README: all listed values are machine-learned estimates of what the stated method would give and should not be cited as calculations or measurements. Some random noise has been added.

Property: energy of segregation (dopant at the optimal interface site minus dopant in the semiconductor); system: the Hf interstitial at the Ge(001) face beneath a layer of V (remark: an idealized interface); surrogate r2SCAN value: -3.2 eV.
At the surrogate r2SCAN level, the segregation energy per atom (most stable interface position minus a position inside the semiconductor) for an interface between Pt2Sn3 and Ge(110) containing Mg on a host lattice site (remark: an idealized interface) is -1.30 eV.
The interfacial segregation energy (energy at the preferred interface site, taking the semiconductor interior as zero) for an interface between VGe2 and Si(110) containing S at a site normally held by Si (remark: an idealized interface), according to surrogate r2SCAN, is -3.0 eV.
Surrogate r2SCAN bulk-to-interface transfer energy (dopant energy at the best interface site minus that in the semiconductor) for substitutional Al sitting between the Nb3Ge film and the Ge(110) surface (remark: an idealized interface): about -0.73 eV.
The interface segregation energy (lowest-energy interface site minus semiconductor bulk site) for the Ta2C (relaxed from COD 8101059)/Ge(111) heterointerface hosting a single Li interstitial (remark: an idealized interface), according to surrogate r2SCAN, is -0.16 eV.
Method: surrogate r2SCAN; property: interfacial segregation energy; structure: a substitutional C atom at the buried interface of Be (hcp)-covered SiGe(001) (remark: an idealized interface); value: about -0.25 eV.
